ML estimates for possibly hypothetical materials

When the point defect Gd_{i} in orthorhombic Al20Sc3Gd9O48 (Pmn21) (growth conditions giving the lowest defect formation energy) is calculated with ML-r2SCAN with HSE06 band edges (remark: further charges may be stable), the formation energy ΔE_f with the Fermi level at the center of the bandgap is 3.6 eV.
When non-crystalline S-Se-Ge-Ga (15 at.% Se, 10 at.% Ge and 7 at.% Ga, balance S) is calculated with ML-r2SCAN+D3 (remark: a learned potential made the glass), the formation energy is -0.1 eV atom⁻¹.
When the InAs(001)/Au interface is calculated with ML-DFT (r2SCAN), the interface energy E_int is 0.5 J/m2.
We ran ML-r2SCAN+rVV10 with HSE06 band edges on Cu(001) on top of ThO2(110) and found that its n-type SBH is 3.0 eV.
We ran ML-r2SCAN+rVV10 with HSE06 band edges on the trigonal Te(10-10)/cubic GaAs(110) interface and found that its VBO (film relative to the substrate) is 0.3 eV.
We ran ML-r2SCAN+rVV10 on La(001) on top of C-ended Ti3AlC(111) (remark: this method failed a lab check) and found that its interface separation energy is 3.0 J/m2.
When the junction between β-AlGaO3 and β-Al0.5In0.5GaO3, coherently strained to (010)-oriented β-AlGaO3 is calculated with an ML model of a dielectric-dependent hybrid with spin–orbit coupling (remark: this method failed a lab check), the CBO (second layer relative to the first layer) is -1.4 eV.
We ran ML-DFT (r2SCAN) on a (0001) slab of trigonal Cu4Mg9 (P31m) and found that its vacuum work function is 3.6 eV.
When a (250) slab of orthorhombic Cd4Sb2Te3 (P2221) is calculated with ML-r2SCAN+rVV10, the surface formation energy is 0.4 J/m2.
When tetragonal ZrMgAs2 (I-42d) is calculated with ML-HSEsol, the static dielectric constant ε_0 is 12.
We ran ML-r2SCAN+D3 on non-crystalline Se-Sb-As (14 at.% Sb and 10 at.% As, balance Se) (remark: a learned potential made the glass) and found that its formation energy is 0.0 eV atom⁻¹.
When the Si(111)/ScPd interface, with segregated Sb is calculated with ML-r2SCAN with HSE06 band edges (remark: this method failed a lab check), the n-type SBH is 0.2 eV.
We ran ML-r2SCAN+rVV10 on Ni(001) on top of W2C(111) (remark: this method failed a lab check) and found that its interface separation energy is 4.2 J/m2.
We ran ML-DFT (r2SCAN) on a (010) slab of orthorhombic Sc2Se (Pnnm) and found that its vacuum work function is 3.5 eV.
When monoclinic CuAg2F8 (P21/c) is calculated with ML-hybrid DFT (HSE06), the high-frequency dielectric constant is 3.2.
We ran ML-DFT (r2SCAN) on Ba8Li2TmCd6 (P2/m) and found that its resistivity ρ at 300 K is 108 μΩ-cm.
When tetragonal Ga4Mg3Sb3P3 (I-42d) is calculated with ML-r2SCAN and r2SCAN+rVV10, the high-frequency dielectric constant is 10.
When non-crystalline Si24.4La14.3O43.5N17.8 is calculated with ML-DFT (r2SCAN) (remark: a learned potential made the glass), the formation energy is -2.7 eV atom⁻¹.
We ran ML-r2SCAN+U on a neutral O vacancy in Ra2LuPaO6 (Fm-3m) (O-rich) and found that its defect formation energy is 6.7 eV.
When the (201) surface of BaPd2S3 (P41212) is calculated with ML-r2SCAN+rVV10, the ionization potential is 4.6 eV.
We ran ML-DFT (r2SCAN) on tetragonal Cu4Pt2Sr (I4/mmm) and found that its predicted band gap is 0.0 eV.
We ran ML-DFT (r2SCAN) on RbHoO2 (P63/mmc) and found that its average LTC at 300 K excluding isotope scattering, from r2SCAN Boltzmann transport calculations is 9 W/m·K.
When the point defect S_{i} in orthorhombic Lu2SeS2 (Immm) is calculated with ML-r2SCAN+rVV10 with HSE06 band edges (remark: further charges may be stable), the trap level E_t − E_v (0/+) is 0.1 eV.
When the junction between KTa0.25Nb0.75O3 and SrZr0.75Hf0.25O3, coherently strained to (001)-oriented K0.5Ag0.5TaO3 is calculated with an ML model of a dielectric-dependent hybrid with spin–orbit coupling (remark: this method failed a lab check), the CBO (second layer relative to the first layer) is 2.6 eV.